| formula | theory | remark | predicted optical band gap (Tauc) [eV] |
|---|---|---|---|
| a-Nb2O5-BaO (49.3 mol% Nb2O5, balance BaO) | ML-r2SCAN with HSE06's shift | a learned potential made the glass; this method failed a lab check | 4.59 |
| amorphous Sc2O3-doped ZrO2 (8.1 mol% Sc2O3) | ML-r2SCAN with HSE06's shift | a learned potential made the glass; this method failed a lab check | 5.10 |
| a-Al2O3-SiO2-Y2O3 (46.2 mol% SiO2 and 7.7 mol% Y2O3, balance Al2O3) | ML-r2SCAN with HSE06's shift | a learned potential made the glass; this method failed a lab check | 6.20 |
| a-ZrO2-Ta2O5-SiO2 (20.1 mol% SiO2 and 18.3 mol% Ta2O5, balance ZrO2) | ML-r2SCAN with HSE06's shift | a learned potential made the glass; this method failed a lab check | 4.97 |
| a-Se46As40Ni14 | ML-r2SCAN with HSE06's shift | a learned potential made the glass; this method failed a lab check | 1.41 |
| a-La39Te22Ga20Se19 | ML-r2SCAN with HSE06's shift | a learned potential made the glass; this method failed a lab check | 1.94 |
| amorphous Si58W25B17 oxynitride with 35% N | ML-r2SCAN with HSE06's shift | a learned potential made the glass; this method failed a lab check | 3.69 |
| amorphous Nb88Ta9Ti3 oxide | ML-r2SCAN with HSE06's shift | a learned potential made the glass; this method failed a lab check | 4.15 |
| a-Al0.91Mg0.09OxNy (N/(N+O) = 0.41) | ML-r2SCAN with HSE06's shift | a learned potential made the glass; this method failed a lab check | 4.17 |
| a-Te49As29Se14Sb8 | ML-r2SCAN with HSE06's shift | a learned potential made the glass; this method failed a lab check | 0.76 |
| amorphous Hf42Al30Si28 oxide | ML-r2SCAN with HSE06's shift | a learned potential made the glass; this method failed a lab check | 5.90 |
| a-S39Ge32Ti17Se12 | ML-r2SCAN with HSE06's shift | a learned potential made the glass; this method failed a lab check | 1.28 |
| amorphous Ta2O5-doped SiO2 (4.7 mol% Ta2O5) | ML-r2SCAN with HSE06's shift | a learned potential made the glass; this method failed a lab check | 6.06 |
| a-SiO2-CaO-Al2O3 (23 mol% CaO and 9.3 mol% Al2O3, balance SiO2) | ML-r2SCAN with HSE06's shift | a learned potential made the glass; this method failed a lab check | 6.72 |
| amorphous La48Ge25Hf17Si10 oxide | ML-r2SCAN with HSE06's shift | a learned potential made the glass; this method failed a lab check | 5.48 |
| a-As37Ge27S27Sb9 | ML-r2SCAN with HSE06's shift | a learned potential made the glass; this method failed a lab check | 0.76 |
| amorphous PbO-doped GeO2 (24 mol% PbO) | ML-r2SCAN with HSE06's shift | a learned potential made the glass; this method failed a lab check | 4.16 |
| a-Te0.95Ti0.05OxNy (N/(N+O) = 0.55) | ML-r2SCAN with HSE06's shift | a learned potential made the glass; this method failed a lab check | 2.34 |
| a-SiO2-B2O3-Y2O3-ZrO2 (9.3 mol% ZrO2, 8.7 mol% B2O3 and 7.6 mol% Y2O3, balance SiO2) | ML-r2SCAN with HSE06's shift | a learned potential made the glass; this method failed a lab check | 6.13 |
| a-Ta2O5-SiO2 (48.1 mol% Ta2O5, balance SiO2) | ML-r2SCAN with HSE06's shift | a learned potential made the glass; this method failed a lab check | 4.93 |
| a-Te96As3In1 | ML-r2SCAN with HSE06's shift | a learned potential made the glass; this method failed a lab check | 0.47 |
| a-Y2O3-HfO2-La2O3-SiO2 (23.9 mol% Y2O3, 16.9 mol% La2O3 and 14.1 mol% SiO2, balance HfO2) | ML-r2SCAN with HSE06's shift | a learned potential made the glass; this method failed a lab check | 5.56 |
| a-Se57P17Ge16Si10 | ML-r2SCAN with HSE06's shift | a learned potential made the glass; this method failed a lab check | 1.61 |
| a-Zr0.81Si0.15Hf0.04O2 | ML-r2SCAN with HSE06's shift | a learned potential made the glass; this method failed a lab check | 5.20 |
| amorphous Sn51Se27In22 oxide | ML-r2SCAN with HSE06's shift | a learned potential made the glass; this method failed a lab check | 2.77 |
| amorphous PbO-doped GeO2 (13 mol% PbO) | ML-r2SCAN with HSE06's shift | a learned potential made the glass; this method failed a lab check | 4.43 |
| a-Ga44Sb33Ge23 | ML-r2SCAN with HSE06's shift | a learned potential made the glass; this method failed a lab check | 0.42 |
| a-Nb2O5-TiO2-ZrO2 (37.9 mol% Nb2O5 and 12.4 mol% ZrO2, balance TiO2) | ML-r2SCAN with HSE06's shift | a learned potential made the glass; this method failed a lab check | 4.11 |
| amorphous Si13Ti66S21 | ML-r2SCAN with HSE06's shift | a learned potential made the glass; this method failed a lab check | 3.09 |
| a-Nb0.97Ta0.03O2.5 | ML-r2SCAN with HSE06's shift | a learned potential made the glass; this method failed a lab check | 4.13 |
| amorphous Se38Ge27Sn24Ga11 oxide | ML-r2SCAN with HSE06's shift | a learned potential made the glass; this method failed a lab check | 3.81 |
| a-SiO2-P2O5-PbO-Ta2O5 (20.8 mol% P2O5, 20.8 mol% PbO and 9.1 mol% Ta2O5, balance SiO2) | ML-r2SCAN with HSE06's shift | a learned potential made the glass; this method failed a lab check | 5.06 |